# Estimates from a network trained on simulations for possibly hypothetical materials

hexagonal TiHfCSb (P-6m2); ML-DFT (r2SCAN); bulk modulus 149 GPa
orthorhombic Sn3PbSr4O12 (Fmm2); ML-DFT (r2SCAN); shear modulus 76 GPa
SrCN2(11-20) [R-3m]/SrS(100) [Fm-3m] junction; ML-r2SCAN+rVV10 with HSE06 band edges; valence offset (film less substrate) -0.33 eV
monoclinic Ce2TlRb3Se6 (C2/m), (010) facet, from the bulk band edges; ML-r2SCAN+rVV10; ionization energy 4.19 eV
hexagonal C (carbon) (P63/mmc), dilute Sb impurity; ML-r2SCAN+rVV10; heat of solution from its element 7.29 eV
melt-quenched amorphous Ti10Si20Te70; ML-r2SCAN with HSE06's shift (remark: a learned potential made the glass; this method failed a lab check); estimated Tauc gap 0.98 eV
ZnF2(110) [P42/mnm]/Al2O3(01-12) [R-3c] junction, fit 2; ML-r2SCAN+rVV10 with HSE06 band edges; valence offset (film less substrate) -0.81 eV
Ba6PtAu2Zn (R3); ML-DFT (r2SCAN); plasma frequency 1.65 eV
Pb(001)/rock salt-type BaO(001); ML-r2SCAN+rVV10 (remark: this method failed a lab check); work of separation 0.50 J/m²
W(110)/rutile-type MgF2(100); ML-r2SCAN+rVV10 with HSE06 band edges; electron barrier 2.86 eV
melt-quenched amorphous 77Ta2O5·23WO3; ML-r2SCAN+rVV10 (remark: a learned potential made the glass); Young's modulus 81 GPa
tetragonal Cd6Ti3K24P16 (P42mc); ML-DD-RSH-CAM; estimated band gap 2.10 eV
tetragonal ZnPt2GeSe4 (I-4), (110) facet; ML-DFT (r2SCAN); surface energy 0.36 J/m2
melt-quenched amorphous 81SiO2·16.4TiO2·2.6Y2O3; an ML model of a learned potential; density 2.43 g/cm³
monoclinic C10H14O4 (C2), (30-1) facet, from the bulk band edges; ML-hybrid DFT (HSE06); ionization energy 6.62 eV
melt-quenched amorphous 61.1SiO2·29.9Al2O3·9Ta2O5; ML-hybrid DFT (HSE06) (remark: a learned potential made the glass); estimated gap with tail states 5.16 eV